A fitted model's guesses for known or invented materials (not first-principles results)

CuCrSiS4 in I-4, neutral S vacancy, S-rich; ML-HSE06 hybrid DFT; energy of formation 2.7 eV
orthorhombic CdCuGe in Pnma, neutral point defect V(Cu), Cu-rich; ML-r2SCAN meta-GGA; energy of formation 0.4 eV